A fitted model's guesses for real and hypothetical materials

We ran ML-r²SCAN on Au2GePd2Sn4Sr in F-43m, No. 216 and found that its bulk modulus is 80 GPa. When C3H9Al3NO14P3 in Cc is calculated with ML-r2SCAN+rVV10, the bulk modulus is 44.3 GPa. When amorphous 44Ta2O5·40BaO·16Bi2O3 is calculated with ML-r²SCAN (remark: a learned potential made the glass), the static dielectric constant is 17.8. We ran ML-r²SCAN on Be2Co6MgTe3 in Pmm2, No. 25 and found that its bulk modulus is 65 GPa.